Estimated by a model fitted to DFT

* BP (100) [F-43m] deposited on CdSe (100) [F-43m]: ML-estimated r2SCAN+rVV10 ideal work of separation 2 J/m^2
* Sr3GeO (100) [Pnma] deposited on TiNiSn (110) [F-43m]: ML-estimated r2SCAN+rVV10 ideal work of separation 1.5 J/m^2
* NbN (10-10) [P-6m2] deposited on NiAl (110) [Pm-3m]: ML-estimated r2SCAN+rVV10 ideal work of separation 2.3 J/m^2
* Pbcn Rh2S3(010) on F-43m InAs(110): ML-estimated r2SCAN+rVV10 ideal work of separation 1.2 J/m^2
* YB6 (110) [Pm-3m] deposited on KBr (110) [Fm-3m]: ML-estimated r2SCAN+rVV10 (remark: this method failed a lab check: work of separation) ideal work of separation 0.6 J/m^2
* TiB2 (10-11) [P6/mmm] deposited on SrHg (100) [Pm-3m]: ML-estimated r2SCAN+rVV10 ideal work of separation 2 J/m^2
* SrN2O6 (100) [Pa-3] deposited on GdGaO3 (100) [Pnma]: ML-estimated r2SCAN+rVV10 ideal work of separation 1 J/m^2
* P4/mmm FePt(100) on Ia-3 Dy2O3(110): ML-estimated r2SCAN+rVV10 (remark: this method failed a lab check: work of separation) ideal work of separation 2.1 J/m^2
* InTe (111) [Fm-3m] deposited on LuRh2 (100) [Fd-3m]: ML-estimated r2SCAN+rVV10 ideal work of separation 2.6 J/m^2
* Cmc21 Ag5SbS4(010) on R-3m Sb2Te3(0001): ML-estimated r2SCAN+rVV10 ideal work of separation 0.3 J/m^2
* In (101) coating on 4H-structured SiC (10−10): ML-estimated r2SCAN+rVV10 (remark: this method failed its lab check) ideal work of separation 2.1 J/m^2
* NdS (100) [Fm-3m] deposited on TaMoN (001) [P4/nmm]: ML-estimated r2SCAN+rVV10 ideal work of separation 1.2 J/m^2
* CoSn2 (100) [I4/mcm] deposited on Ta2O5 (100) [C2/c]: ML-estimated r2SCAN+rVV10 (remark: this method failed a lab check: work of separation) ideal work of separation 0.5 J/m^2
* I-42m Cu2CdSiTe4(110) on R-3m KDyS2(10-14): ML-estimated r2SCAN+rVV10 ideal work of separation 0.5 J/m^2
* VN (100) [Fm-3m] deposited on Cr3C (001) [Pnma]: ML-estimated r2SCAN+rVV10 ideal work of separation 4 J/m^2
* Ir (111) coating on W2C (111): ML-estimated r2SCAN+rVV10 (remark: this method has passed no lab check, and failed one on pairs that react) ideal work of separation 4.4 J/m^2
* R-3m Y2C(10-14) on P63/mmc Tc(10-10): ML-estimated r2SCAN+rVV10 ideal work of separation 3 J/m^2
* P42/mnm CrO2(110) on P6/mmm ThNi2(0001): ML-estimated r2SCAN+rVV10 ideal work of separation 3.8 J/m^2
* Ag (110) [Fm-3m] deposited on Ir3Ge7 (110) [Im-3m]: ML-estimated r2SCAN+rVV10 ideal work of separation 1.9 J/m^2
* TbHg (111) [Pm-3m] deposited on Ru (10-10) [P63/mmc]: ML-estimated r2SCAN+rVV10 ideal work of separation 3.7 J/m^2
* C2/m TiO(001) on I41/amd ScVO4(110): ML-estimated r2SCAN+rVV10 (remark: this method failed a lab check: work of separation) ideal work of separation 2.6 J/m^2
* Na (100) [Im-3m] deposited on MoGe2 (001) [Pnma]: ML-estimated r2SCAN+rVV10 ideal work of separation 1.5 J/m^2
* P-62m TaN(11-20) on P63/mmc Pt2B(0001): ML-estimated r2SCAN+rVV10 ideal work of separation 2.2 J/m^2
* Cmcm TiSi2(001) on C2/m Y2Si2O7(010): ML-estimated r2SCAN+rVV10 (remark: this method failed a lab check: work of separation) ideal work of separation 0.9 J/m^2